Throughout this document, values are a machine-learned model's estimates of what the named functional would produce, not calculations or measurements. Some random noise has been added.

According to ML-estimated r2SCAN, the interfacial work of separation (both surfaces relaxed, impurity retained by the one that binds it more strongly) for Sb(0001) deposited over Mg at an areal density of 5.6 nm^-2 on AlN(11-20) (wurtzite structure) (remark: not checked against measurements) equals about 1.1 J/m².
Entry for an overlayer of Sb(0001) on MnP-type NiSi(011) with 2.17 ML of B at the buried interface (remark: this method has passed no lab check, and failed one on pairs that react): ML-estimated r2SCAN+rVV10 relaxed separation work (lower of the values for leaving the impurity on the film or on the substrate) = about 0.68 J/m2.
Going by ML-estimated r2SCAN, the relaxed work of separation (cost per unit area of detaching the film, with the impurity on the more favourable face) for Ni(001) deposited over 7.5 O atoms per square nanometre on rock salt-type TiN(001) (remark: not checked against measurements) should be about 1.73 J/m2.
In this work, the relaxed interfacial work of separation for an overlayer of NiAl(110) on VB(101) (CrB structure) with 1.5 atoms/nm² of B at the buried interface (remark: not checked against measurements) at the ML-estimated r2SCAN level is 3.1 J/m².
Checked the ML-estimated r2SCAN relaxed work of separation (impurity left on the energetically preferred surface) for a layer of TiN(001) on a substrate of LaAlO3(11-20) (rhombohedral perovskite structure) with Cl at a coverage of 0.33 ML sandwiched between them (remark: not checked against measurements) and got 0.40 J/m2.
Result for the RuAl(110)/WB(112) (α-MoB structure) junction incorporating 11.7 Cl atoms per square nanometre (remark: not checked against measurements), ML-estimated r2SCAN level, relaxed interfacial work of separation: 1.0 J/m².
At the ML-estimated r2SCAN+rVV10 level, the work of separation after relaxation for Cu(111)/AlF3(01-12) (rhombohedral trifluoride structure) with 0.62 ML of P between film and substrate (remark: this method failed a lab check: a work of adhesion's change between two substrates) is 0.1 J/m2.
This section concerns the Ce(001)-on-anti-CdI2-type Ta2C(01-12) interface carrying O impurities at 4.4e14 cm⁻² (remark: this method has passed no lab check, and failed one on pairs that react), whose impurity-modified work of separation in ML-estimated r2SCAN+rVV10 is 3.11 J/m².
[ML-estimated r2SCAN+rVV10] The relaxed interfacial work of separation for the CuAu(101)/rock salt-type TaN(110) boundary decorated with 0.42 ML of Cl (remark: this method has passed no lab check, and failed one on pairs that react) is 0.5 J/m².
For Sn(100) on C40-type TaSi2(10-11) with an amount of Mn equivalent to 1.25 ML where the two meet (remark: this method has passed no lab check, and failed one on pairs that react), ML-estimated r2SCAN+rVV10 gives the separation energy per unit area (after relaxation, impurity kept on the side that minimizes the energy) as 2.8 J/m².
The entry for the CuPd(110)/Mo2N(001) (anti-anatase structure) boundary decorated with 1.4e15 atoms/cm² of H (remark: this method has passed no lab check, and failed one on pairs that react) records the ML-estimated r2SCAN+rVV10 relaxed separation work (lower of the values for leaving the impurity on the film or on the substrate) as 2.31 J/m².
In the case of a film of Na(110) on SrF2(111) (fluorite structure) with 8.3e14 atoms/cm² of O at the interface (remark: not checked against measurements), the work of adhesion (energy per area to part the interface into relaxed surfaces, leaving the impurity where the energy is lower) from ML-estimated r2SCAN is 0.8 J/m2.
